Crystal; Space group; Theory; Remark; Result
AgScSe₂ (10-12) grown on B₆P (0001); -; ML-r2SCAN+rVV10; this method failed a lab check; work of separation (WoS) 2.01 J/m2
Ba₃As₁₄ (010) grown on MgF₂ (110); -; ML-r2SCAN+rVV10; this method failed a lab check; work of separation (WoS) 0.43 J/m2
1L-HfSe₂/Pd (111) interface; -; ML-r2SCAN+rVV10 with HSE06 band edges; this method failed a lab check; ΦBn 0.40 eV
Ti alloyed with H (T = 700 K); -; ML-DFT-r2SCAN; -; grain-boundary segregation free energy ΔG_seg 0.01 eV
a-Zr–Br (65 at.% Zr and 35 at.% Br, density 2.090 g/cm³); -; ML-DFT-r2SCAN; a learned potential made the glass; dielectric constant κ (static) 16.9
Mo₆CoGaN₁₀; Imm2, no. 44; ML-DFT-r2SCAN; -; bulk resistivity at room temperature 73 uOhm cm
Zr3PtB; Imma; ML-DFT-r2SCAN; -; Drude plasma energy ħΩ_p 2.58 eV
Cd₀.₈₁₂₅Zn₀.₁₈₇₅Se/In₀.₁₈₇₅Al₀.₈₁₂₅As₀.₇₅Sb₀.₂₅ interface, (001) orientation, at the in-plane lattice constant of InAs; -; ML-HSE06 with spin–orbit coupling; this method failed a lab check; band offset CBM(In₀.₁₈₇₅Al₀.₈₁₂₅As₀.₇₅Sb₀.₂₅) − CBM(Zn₀.₁₈₇₅Cd₀.₈₁₂₅Se) 0.82 eV